| crystal | space group | system | theory | result |
|---|---|---|---|---|
| CoSc16Ge15O56 | #166 | T/K = 300 | ML-DFT-r2SCAN | isotopically pure lattice thermal conductivity 9.9 W/m·K |
| Si2Te3 | #5 | T/K = 300 | ML-DFT-r2SCAN | isotopically pure lattice thermal conductivity 0.86 W/m·K |
| MnO2 | #84 | T/K = 300 | ML-r²SCAN+U | isotopically pure lattice thermal conductivity 49 W/m·K |
| Cs2Na4Sr3Sb3As | #2 | T/K = 300 | ML-r²SCAN+rVV10 | isotopically pure lattice thermal conductivity 0.72 W/m·K |
| LaAl4As5 | #82 | temperature: 300 | ML-r²SCAN+rVV10 | average lattice thermal conductivity κL at room temperature without isotope scattering (Boltzmann transport equation, r2SCAN) 4.6 W/m·K |
| ordered Ba0.5Sr0.5AsP2 | #2 | T/K = 300 | ML-DFT-r2SCAN | isotopically pure lattice thermal conductivity 1.93 W/m·K |
| Sr2YBiCu2O7 | #8 | T/K = 300 | ML-DFT-r2SCAN | isotopically pure lattice thermal conductivity 2.91 W/m·K |
| CdGeAsP | #24 | - | ML-DFT-r2SCAN | average lattice thermal conductivity κL at room temperature without isotope scattering (Boltzmann transport equation, r2SCAN) 8.7 W/m·K |